Estimates for ideal, clean interfaces

- TlErS₂(0001) on AlAs(110): ML-predicted r2SCAN+rVV10 work of separation 0.18 J/m²
- HoMg(100) on YZn(100): ML-predicted r2SCAN+rVV10 work of separation 2.42 J/m²
- TiTe₂(0001) on TiAl₃(101): ML-predicted r2SCAN+rVV10 work of separation 1.19 J/m²
- interface between Ir(001) and RuB₂(210) (ruthenium diboride type): ML-predicted r2SCAN+rVV10 (remark: this method has passed no lab check, and failed one on pairs that react) work of separation 4.6 J/m²
- Ir₃Ge₇(110) on BaZrO₃(110): ML-predicted r2SCAN+rVV10 (remark: this method failed a lab check: work of separation) work of separation 1.36 J/m²
- CuSe₂(001) on MgAg(100): ML-predicted r2SCAN+rVV10 work of separation 2.52 J/m²
- Pd(111) on TiSb₂(101): ML-predicted r2SCAN+rVV10 work of separation 3.23 J/m²
- Pm-3m KMgH3(100) on Fm-3m CaO(100): ML-predicted r2SCAN+rVV10 work of separation 0.26 J/m²